Machine-learning estimates for real and hypothetical materials (not calculations)

Compound  Symmetry  System  Theory  Remark  Result
ZnH$_{36}$C$_{31}$O$_{8}$  P2$_{1}$/c, No. 14  -  ML-r²SCAN with spin–orbit coupling  -  valence-band spin splitting 0.00 meV
MoO$_{6}$Sc$_{3}$  R-3, No. 148  -  ML-r²SCAN+U and HSE06  -  total infrared absorption intensity 9710 km/mol
BaO$_{4}$Sb$_{2}$  C2/m, No. 12  -  ML-r²SCAN and r²SCAN+rVV10  -  ε$_{ionic}$ 10.7
Ba5In2Se8  Cmce  -  ML-r²SCAN with spin–orbit coupling  -  spin-splitting strength α in the conduction band 0.0000 eV Å
CoNiSe$_{4}$  P2/m, No. 10  -  ML-r²SCAN+rVV10  -  modulus of hydrostatic compression 53 GPa
La2OS2  P21/c  at 300 K  ML-r²SCAN  -  κ$_{lat}$ 3.08 W/m-K
α-Ga$_{2}$O$_{3}$(11-20) covered by Pd$_{3}$Sn  -  -  ML-r²SCAN with HSE06 band edges  this method failed a lab check  Schottky barrier Φ$_{p}$ 3.33 eV
SrZn(SO4)2  R-3  at 300 K  ML-r²SCAN  -  κ$_{lat}$ 1.82 W/m-K